{"compound": "Y₂Rh₃IrSi₄", "space_group": "#115", "method": "ML-r2SCAN", "bare plasma frequency ω_pl [eV]": 4.30}
{"compound": "AuBiAs₂", "space_group": "#12", "method": "ML-r2SCAN", "bare plasma frequency ω_pl [eV]": 6.47}
{"compound": "NbOF", "space_group": "P2/m", "method": "ML-r2SCAN", "bare plasma frequency ω_pl [eV]": 1.78}
{"compound": "HoZr₉Zn₁₂Ir", "space_group": "#221", "method": "ML-r2SCAN", "bare plasma frequency ω_pl [eV]": 1.82}
{"compound": "Ca₂Cu₄Ga₅", "space_group": "#71", "method": "ML-r2SCAN", "bare plasma frequency ω_pl [eV]": 4.71}
{"compound": "Ba3Ca3Mg3Zr4Ir", "space_group": "P4/nmm", "method": "ML-r2SCAN", "bare plasma frequency ω_pl [eV]": 2.07}
{"compound": "Ba₂In₃PtPb₃", "space_group": "#81", "method": "ML-r2SCAN", "bare plasma frequency ω_pl [eV]": 3.34}
{"compound": "La8MnIrMo2", "space_group": "P2/m", "method": "ML-r2SCAN", "bare plasma frequency ω_pl [eV]": 1.98}
{"compound": "ZrIrIn", "space_group": "#189", "method": "ML-r2SCAN", "bare plasma frequency ω_pl [eV]": 2.80}
{"compound": "GaPt₂Te₆", "space_group": "#162", "method": "ML-r²SCAN+rVV10", "bare plasma frequency ω_pl [eV]": 3.47}
{"compound": "HfCoGeZn", "space_group": "#99", "method": "ML-r2SCAN", "bare plasma frequency ω_pl [eV]": 3.77}
{"compound": "ScHfZn₃", "space_group": "#63", "method": "ML-r2SCAN", "bare plasma frequency ω_pl [eV]": 3.82}